# Neural-network predictions for known or invented materials (not first-principles results)

calcium magnesium telluride CaMgTe$_{2}$ (space group Pnma), substitutional La on the Ca site, in the growth that favours it most by ML-r2SCAN+rVV10 with HSE06 band edges (remark: further charges may be stable) → ΔH$_{f}$ (E$_{F}$ = E$_{VBM}$ + E$_{g}$/2) -0.28 eV